# Neural-network predictions for possibly hypothetical materials (not calculations)

formula & theory & remark & density [g/cc] \\
\hline
melt-quenched amorphous (HfO₂)₀.₈₃₂(TiO₂)₀.₁₁₆(Sc₂O₃)₀.₀₅₃ & ML-r2SCAN+rVV10 & a learned potential made the glass & 8.5 \\
melt-quenched amorphous (SiO₂)₀.₆₇(ZrO₂)₀.₃₃ & ML-r2SCAN+rVV10 & a learned potential made the glass & 3.1 \\
amorphous Al58In42 oxide & ML-r2SCAN+rVV10 & a learned potential made the glass & 4.9 \\
melt-quenched amorphous In₁₄Ge₂₃As₆₃ (at.%) & ML-r2SCAN+rVV10 & a learned potential made the glass & 5.4 \\
melt-quenched amorphous (SnO₂)₀.₆₄(MgO)₀.₁₉(SiO₂)₀.₁₇ & ML-r2SCAN+rVV10 & a learned potential made the glass & 5.4 \\
a-Co₇₃Zr₂₃P₄ (at.%) & ML-r2SCAN & a learned potential made the glass & 8.1 \\
amorphous Cr65Ti15Sr12Ba8 oxide & ML-r2SCAN+rVV10 & a learned potential made the glass & 4.3 \\
amorphous Ta53Ti40Bi7 oxide & ML-r2SCAN+rVV10 & a learned potential made the glass & 6.5 \\